ML-r2SCAN+U predicts that Gd2C3O9 (#199) has an estimated band gap of 5.37 eV.
ML-DFT-r2SCAN gives intermetallic Hf2IrIn (#121) an estimated band gap of 0.00 eV.
ML-r2SCAN+U gives GeMo2O6 (Pnnm) an estimated band gap of 1.08 eV.
ML-r2SCAN+rVV10 gives Mo12In3RbN5S7 (#6) an estimated band gap of 0.00 eV.
ML-DFT-r2SCAN predicts that intermetallic Sr12Mg2Al5Ag5 (#6) has an estimated band gap of 0.00 eV.
ML-r2SCAN+rVV10 predicts that As3Se4 (#12) has an estimated band gap of 0.00 eV.
ML-r2SCAN+rVV10 predicts that TeMoO6 (#31) has an estimated band gap of 2.09 eV.
ML-DFT-r2SCAN gives TcMgNdB3N7 (#4) (remark: 4f levels left out) an estimated band gap of 1.47 eV.